Surrogate-model predictions

{"compound": "delafossite PtCoO₂(0001)/cubic NbO(100) interface", "method": "estimated r2SCAN+rVV10", "work of separation [J/m²]": 6.2}